triclinic Ba₁₈Zn₂Bi₁₀PAt [P1] by ML-r²SCAN+rVV10 → CBM effective mass 1.1 m_0
orthorhombic Mg₂SbN₃ [Cmc2₁], substitutional Zr impurity at the Mg site (ZrMg) by ML-DD-RSH-CAM (remark: further charges may be stable) → E(0/+1) - E_VBM 3.1 eV